Machine-learning estimates, not calculations

When Mn at the Ga position neighboring Te at the P position (MnGa–TeP) in gallium monophosphide (GaP) is calculated with ML-HSE06 hybrid DFT (remark: shallow levels aren't counted), the (+/0) defect level above the top of the valence band is 0.26 eV.

When In on Hf's site next to interstitial Be in monoclinic HfO2 (P21/c) is calculated with surrogate HSE06 hybrid DFT, the pairing energy (positive if bound) for In(Hf)[0] + Be(i)[2+] → (In(Hf)–Be(i))[2+] is 0.34 eV.

We ran surrogate HSE06 hybrid DFT on Si at the Mo position neighboring Ta at the Mo position (SiMo–TaMo) in molybdenite (moly disulfide) (P63/mmc) (remark: shallow levels aren't counted) and found that its (2−/3−) defect level above the top of the valence band is 1.26 eV.

We ran ML-predicted HSE06 hybrid DFT on Cd at the Ge position neighboring a Ni interstitial defect (Cd(Ge)–Ni(i)) in zinc-blende Si0.5Ge0.5 (an ordered alloy) (remark: shallow levels aren't counted) and found that its (0/−) defect level above the top of the valence band is 0.37 eV.

When substitutional Sb neighboring substitutional Ti (SbGe–TiGe) in germanium (Ge) is calculated with ML-HSE06 hybrid DFT, the pairing energy (positive if bound) for neutral pair from neutral constituents is 0.13 eV.

When Cl at the O position neighboring an O vacancy defect (ClO–VO) in rutile tin(IV) oxide is calculated with ML-predicted HSE06 hybrid DFT, the pairing energy (positive if bound) for neutral pair from neutral constituents is 0.42 eV.

We ran surrogate r2SCAN meta-GGA on Ru(i) migration in zinc telluride (ZnTe) (+2 charge state) and found that its migration barrier is 1.14 eV.

When Si at the Zr position neighboring a Mn interstitial defect (Si(Zr)–Mn(i)) in baddeleyite (zirconium(IV) oxide) is calculated with ML-estimated HSE06 hybrid DFT (remark: shallow levels aren't counted), the (0/−) defect level above the top of the valence band is 4.42 eV.

We ran ML-predicted HSE06 hybrid DFT on Ag at the Zn position neighboring Be at the Zn position (AgZn–BeZn) in zinc monoxide (ZnO) and found that its pairing energy (positive if bound) for Ag(Zn)[0] + Be(Zn)[0] → (Ag(Zn)–Be(Zn))[0] is 0.32 eV.

When Al at the Hf position neighboring a Mn interstitial defect (Al(Hf)–Mn(i)) in hafnon (hafnium(IV) silicate) is calculated with ML-predicted HSE06 hybrid DFT (remark: shallow levels aren't counted), the (−/2−) defect level above the top of the valence band is 6.45 eV.

We ran estimated HSE06 hybrid DFT on Mn at the In position neighboring Sr at the Ga position (MnIn–SrGa) in CuAu-I ordered In0.5Ga0.5As (an ordered alloy) and found that its pairing energy (positive if bound) for Mn(In)[0] + Sr(Ga)[−] → (Mn(In)–Sr(Ga))[−] is 0.19 eV.

We ran estimated HSE06 hybrid DFT on a F interstitial defect neighboring a H interstitial defect (F(i)–H(i)) in gallium monoarsenide (GaAs) and found that its pairing energy (positive if bound) for F(i)[−] + H(i)[+] → (F(i)–H(i))[0] is 0.95 eV.

When migration of the Se(F)–v(F) pair in orthorhombic yttrium(III) fluoride (+2 charge state) is calculated with ML-estimated HSE06 hybrid DFT, the migration barrier is 1.48 eV.

We ran surrogate HSE06 hybrid DFT on Ge at the Zr position neighboring a C interstitial defect (Ge(Zr)–C(i)) in zircon (ZrSiO4) and found that its pairing energy (positive if bound) for Ge(Zr)[0] + C(i)[−] → (Ge(Zr)–C(i))[−] is 1.79 eV.

When Fe on C's site next to Te on Si's site in 4H-SiC (P63mc) is calculated with ML-predicted HSE06 hybrid DFT, the pairing energy (positive if bound) for Fermi energy at the valence band edge is -1.01 eV.

When C at the O position neighboring a Co interstitial defect (C(O)–Co(i)) in corundum (aluminum(III) oxide) is calculated with ML-HSE06 hybrid DFT, the pairing energy (positive if bound) for C(O)[−] + Co(i)[+] → (C(O)–Co(i))[0] is 2.07 eV.

We ran ML-HSE06 hybrid DFT on migration of the Ag(Si)–v(Si) pair in elemental silicon (Si) (neutral) and found that its migration barrier is 1.47 eV.

When Li at the Ga position neighboring a Ga vacancy defect (LiGa–VGa) in gallium mononitride (GaN) is calculated with ML-predicted HSE06 hybrid DFT (remark: shallow levels aren't counted), the (2−/3−) defect level above the top of the valence band is 2.37 eV.

We ran estimated HSE06 hybrid DFT on Si at the In position neighboring Ta at the In position (SiIn–TaIn) in indium monophosphide (InP) and found that its pairing energy (positive if bound) for Si(In)[+] + Ta(In)[0] → (Si(In)–Ta(In))[+] is 0.04 eV.

When Ga at the Zr position neighboring La at the Zr position (GaZr–LaZr) in ordered Hf0.5Zr0.5O2 (Pc) (an ordered alloy) is calculated with surrogate HSE06 hybrid DFT (remark: shallow levels aren't counted), the (0/2−) defect level above the top of the valence band is 1.29 eV.

We ran ML-estimated HSE06 hybrid DFT on As at the Sb position neighboring O at the Sb position (AsSb–OSb) in gallium(III) antimonide (GaSb) and found that its pairing energy (positive if bound) for neutral pair from neutral constituents is 0.12 eV.

When Al on Cd's site next to a vacancy of Te in zinc-blende CdTe (F-43m) is calculated with ML-estimated HSE06 hybrid DFT (remark: shallow levels aren't counted), the (3+/+) defect level below the bottom of the conduction band is 0.72 eV.

When P at the Ga position neighboring an In vacancy defect (PGa–VIn) in indium gallium zinc oxide (InGaZnO4) (P2/m) (an ordered alloy) is calculated with ML-HSE06 hybrid DFT, the pairing energy (positive if bound) for P(Ga)[2+] + v(In)[0] → (P(Ga)–v(In))[2+] is 0.34 eV.

When B at the Ga position neighboring a Li interstitial defect (B(Ga)–Li(i)) in β-gallium sesquioxide (C2/m) is calculated with ML-HSE06 hybrid DFT, the pairing energy (positive if bound) for neutral pair from neutral constituents is 0.5 eV.

When Hf at the Si position neighboring a vanadium interstitial defect in α-quartz silicon(IV) oxide is calculated with ML-HSE06 hybrid DFT (remark: shallow levels aren't counted), the (0/−) defect level above the top of the valence band is 6.43 eV.

When Mo(i) migration in garnet Y3Al5O12 (neutral) is calculated with surrogate HSE06 hybrid DFT, the migration barrier is 0.98 eV.

We ran ML-predicted HSE06 hybrid DFT on N on O's site next to Nb on In's site in bixbyite In2O3 (Ia-3) and found that its pairing energy (positive if bound) for N(O)[−] + Nb(In)[2+] → (N(O)–Nb(In))[+] is 1.33 eV.

When a La vacancy defect neighboring a Be interstitial defect (v(La)–Be(i)) in A-type lanthanum sesquioxide is calculated with ML-HSE06 hybrid DFT, the pairing energy (positive if bound) for v(La)[0] + Be(i)[2+] → (v(La)–Be(i))[2+] is 1.31 eV.

When Zn on W's site next to interstitial H in 2H-WSe2 (P63/mmc) is calculated with ML-estimated HSE06 hybrid DFT (remark: shallow levels aren't counted), the (0/−) defect level above the top of the valence band is 0.22 eV.

We ran ML-predicted HSE06 hybrid DFT on Se at the S position neighboring a Na interstitial defect (Se(S)–Na(i)) in 2H-tungsten(IV) sulfide (P63/mmc) and found that its pairing energy (positive if bound) for Se(S)[0] + Na(i)[+] → (Se(S)–Na(i))[+] is -0.08 eV.

When Ti at the B position neighboring a Na interstitial defect (Ti(B)–Na(i)) in cubic boron monoarsenide (F-43m) is calculated with ML-predicted HSE06 hybrid DFT, the pairing energy (positive if bound) for Ti(B)[0] + Na(i)[+] + e⁻ → (Ti(B)–Na(i))[0] is 0.47 eV.

We ran surrogate HSE06 hybrid DFT on As on N's site next to Si on Al's site in wurtzite AlN (P63mc) (remark: shallow levels aren't counted) and found that its (2+/+) defect level above the top of the valence band is 0.59 eV.